Q: What does ML-r2SCAN on a learned potential's paths give for Bi vacancy diffusion in bismuth antimonide [P6₃/mmc] (path: the easiest)?
A: The migration barrier is 0.8 eV.

Q: What does ML-r2SCAN give for amorphous Si₃₃H₂₈N₂₅O₁₄ (2.318 g/cm3) (remark: a learned potential made the glass)?
A: The static dielectric constant is 5.7.

Task: estimate the ML-r2SCAN+rVV10 result for CaLa2GeS6 [R3].
Answer: hole mass 1.5 m_e

Task: estimate the ML-r2SCAN result for the (0001) surface of Pd2RhAl [P63/mmc].
Answer: work function 4.7 eV

Task: estimate the ML-r2SCAN result for Zn₂In₃CoPb₆O₁₄ [P3₁21].
Answer: shear modulus 33 GPa

Task: estimate the ML-r2SCAN+rVV10 result for amorphous In₂O₃-Sc₂O₃-SnO₂ (32 mol% In₂O₃ and 32 mol% Sc₂O₃, balance SnO₂) (remark: a learned potential made the glass).
Answer: density 5.7 g/cm³

Q: What does ML-r2SCAN+rVV10 give for the SnTe (111) (Fm3̄m)/TiN (100) (Fm3̄m) interface (remark: this method failed a lab check)?
A: The work of separation is 0.7 J/m².

Task: estimate the ML-r2SCAN result for Ti₅NiSn₂ [Pm].
Answer: shear modulus 55 GPa

Q: What does ML-r2SCAN+U give for ScAlCo₂Te₂O₁₂ [P2₁]?
A: The hole mass is 6 m_e.

Task: estimate the ML-r2SCAN+rVV10 result for the Rh₂SnFe (210) surface [P2₁/c].
Answer: work function 4.7 eV

Task: estimate the ML-DD-RSH-CAM result for As on S's site in CuZn2GaS4 [I-42m] (remark: further charges may be stable).
Answer: transition level above valence band (0/-1) 1.8 eV

Q: What does ML-r2SCAN+rVV10 give for the CsSc₂CuSe₄ (130) surface [Cmc2₁]?
A: The ionization potential is 4.3 eV.

Task: estimate the ML-HSE06+D3 result for Lu₂InAg₃I₂Br₄ [P1].
Answer: formation energy -1.0 eV/atom

Q: What does ML-r2SCAN+rVV10 give for Cs4Ag6Ge3Te6S7 [P-1]?
A: The hole mass is 1.9 m_e.

Task: estimate the ML-r2SCAN+rVV10 with HSE06 band edges result for single-layer ZrSe₃/MoSi₂ (110) (remark: this method failed a lab check).
Answer: electron barrier 0.3 eV

Task: estimate the ML-r2SCAN result for TiFeCoSi [F4̄3m].
Answer: estimated band gap 0.0 eV

Task: estimate the ML-r2SCAN+D3 result for amorphous Se₅₄Te₁₈Sb₁₂Ga₁₂Al₄ (remark: a learned potential made the glass).
Answer: formation energy -0.3 eV/atom

Task: estimate the ML-r2SCAN result for the neutral V_O defect in AlZn₂BiAs₂O₁₀ [P1] (O-rich).
Answer: formation energy 2.3 eV

Q: What does ML-r2SCAN+rVV10 with HSE06 band edges give for the CaWO₄ (001) (scheelite structure)/Cd (0001) interface?
A: The electron barrier is 0.9 eV.

Task: estimate the ML-r2SCAN result for HfCu5Si [P4/mmm].
Answer: shear modulus 57 GPa

Q: What does ML-r2SCAN+U+rVV10 give for the Al₆W₃O₁₆ (023) surface [P1̄]?
A: The ionization potential is 5.7 eV.

Task: estimate the ML-r2SCAN+rVV10 result for Sr₃Te₂Se [Immm].
Answer: estimated band gap 2.1 eV

Task: estimate the ML-r2SCAN+U result for CaCrSi2O6 [C2/c].
Answer: electron effective mass 6 m_e

Task: estimate the ML-DD-RSH-CAM with spin-orbit coupling result for Na₂CdO₂ [I4/mmm].
Answer: estimated band gap 4.1 eV

Q: What does ML-r2SCAN give for the PdAl₅ (213̄0) surface [P6̄2m]?
A: The surface energy is 1.0 J/m2.

Task: estimate the ML-r2SCAN+rVV10 result for NbZn₇Sb₈ [F4̄3m].
Answer: bulk modulus 56 GPa

Task: estimate the ML-HSE06+D3 result for PtTi₅Zr₆S₂₄ [P3̄1m].
Answer: formation energy -1.5 eV/atom

Task: estimate the ML-r2SCAN result for Ge (111) with a Mn₃Si overlayer.
Answer: interface energy 1.8 J/m²

Task: estimate the ML-r2SCAN result for Ti9Cr5B9W4Se3N9 [Pm-3m].
Answer: bulk modulus 231 GPa

Q: What does ML-r2SCAN give for ordered La₃Sn₀.₅Ge₀.₅ [P4/mmm] (remark: without LO-TO splitting)?
A: The highest zone-center phonon is 139 cm-1.

Q: What does ML-r2SCAN+rVV10 give for single-layer BiOBr/AuAl₂ (111)?
A: The unrelaxed work of separation is 0.3 J/m².

Task: estimate the ML-r2SCAN+D3 result for amorphous Te₄₅In₂₉Se₂₆ (remark: a learned potential made the glass).
Answer: formation energy -0.3 eV/atom